ML-PBEsol + SOC gives Cu8Ge2Si [Immm] an intrinsic resistivity at 300 K of 9.9 micro-ohm cm.

ML-r²SCAN gives NiZn35La2Ge8 [Cmmm] an intrinsic resistivity at 300 K of 36.8 micro-ohm cm.

ML-r²SCAN predicts that Ti16Al3B20Pt [R-3m] has an intrinsic resistivity at 300 K of 26.7 micro-ohm cm.

ML-r²SCAN gives Sc3Ni2Os4 [Cmcm] an intrinsic resistivity at 300 K of 67 micro-ohm cm.